Approximate values: calculated results with some random noise added.

The approximate r2SCAN meta-GGA data give the shift of the band offsets (Ge less Si0.25Ge0.75) for interstitial oxygen at the interface of germanium grown on (001)-oriented Si0.25Ge0.75 (1.59×10¹⁴ per cm²) (remark: the alloy is an ordered stand-in) as about -0.05 eV.
Question: For nitrogen occupying germanium or silicon sites at the interface of silicon grown on (001)-oriented Si0.75Ge0.25 (0.83×10¹⁴ per cm²) (remark: another sort of site lies lower; the alloy is an ordered stand-in; a nearly equal site gives another shift), what is the shift of the band offsets (Si less Si0.75Ge0.25) in approximate r2SCAN meta-GGA? Answer: about -0.01 eV.
Our approximate r2SCAN meta-GGA estimate of the shift of the band offsets (Al0.25Ga0.75As less GaAs) for interfacial Fe occupying Al or Ga lattice sites in the Al0.25Ga0.75As/GaAs(001) heterostructure (1.56×10¹⁴ per cm²) is about 0.04 eV.
Density functional theory with approximate r2SCAN meta-GGA puts the shift of the band offsets (Si0.5Ge0.5 less Si) for substitutional C on Ge or Si sites at the Si0.5Ge0.5/Si(001) interface (0.84×10¹⁴ per cm²) (remark: the alloy is an ordered stand-in) at about 0.00 eV.
The shift of the band offsets (GaAs less Ge) that approximate HSE06 hybrid DFT assigns to tin occupying the germanium site at the interface of GaAs grown on (001)-oriented germanium (1.55×10¹⁴ per cm²) is about 0.0 eV.
The short answer is that the approximate r2SCAN meta-GGA shift of the band offsets (Si0.5Ge0.5 less Ge) for Si0.5Ge0.5 on Ge(001) with a substitutional Pb impurity (Ge or Si site) at the interface (0.78×10¹⁴ per cm²) (remark: the alloy is an ordered stand-in) is 0.00 eV.
Estimated shift of the band offsets (Si0.75Ge0.25 less Si) for Sn in place of Ge or Si at the interface of Si0.75Ge0.25 on Si(110) (0.6×10¹⁴ per cm²) (remark: the alloy is an ordered stand-in) (approximate r2SCAN meta-GGA): 0.01 eV.
The table lists the approximate r2SCAN meta-GGA shift of the band offsets (Si0.75Ge0.25 less Si) for O as an interstitial at the interface of Si0.75Ge0.25 on Si(001) (1.69×10¹⁴ per cm²) (remark: the alloy is an ordered stand-in; a nearly equal site gives another shift) as about 0.1 eV.
Note that the approximate r2SCAN meta-GGA shift of the band offsets (Si0.5Ge0.5 less Si) for substitutional Sn on Ge or Si sites at the Si0.5Ge0.5/Si(001) interface (0.84×10¹⁴ per cm²) (remark: the alloy is an ordered stand-in) is 0.01 eV.
Going by approximate r2SCAN meta-GGA, the shift of the band offsets (Al0.25Ga0.75N less GaN) for Sc in place of Al or Ga at the interface of Al0.25Ga0.75N on GaN(0001) (0.95×10¹⁴ per cm²) should be 0.01 eV.
Here the shift of the band offsets (Si0.75Ge0.25 less Si) for O (interstitial) at the boundary between the Si0.75Ge0.25 layer and the underlying Si(001) (1.69×10¹⁴ per cm²) (remark: the alloy is an ordered stand-in; a nearly equal site gives another shift) is given by approximate HSE06 hybrid DFT as about 0.1 eV.
The shift of the band offsets (In0.5Ga0.5As less InP) obtained with approximate HSE06 hybrid DFT for the In0.5Ga0.5As/InP(001) heterojunction with an interfacial Cl interstitial (1.43×10¹⁴ per cm²) (remark: a nearly equal site gives another shift) is -0.1 eV.
Approximate r2SCAN meta-GGA shift of the band offsets (Ge less Si0.25Ge0.75) for substitutional C on Ge or Si sites at the Ge/Si0.25Ge0.75(001) interface (1.59×10¹⁴ per cm²) (remark: the alloy is an ordered stand-in): -0.02 eV.
Q: What is the approximate HSE06 hybrid DFT shift of the band offsets (In0.5Al0.5As less InP) for interfacial B occupying Al or In lattice sites in the In0.5Al0.5As/InP(001) heterostructure (1.43×10¹⁴ per cm²)? A: about -0.01 eV.
Within the approximate r2SCAN meta-GGA approximation, the shift of the band offsets (GaAs less Ge) for Pb in place of Ge at the interface of GaAs on Ge(110) (1.46×10¹⁴ per cm²) takes the value about 0.05 eV.
The shift of the band offsets (Al0.5Ga0.5As less GaAs) that approximate r2SCAN meta-GGA assigns to interfacial In occupying Al or Ga lattice sites in the Al0.5Ga0.5As/GaAs(001) heterostructure (1.56×10¹⁴ per cm²) is -0.01 eV.
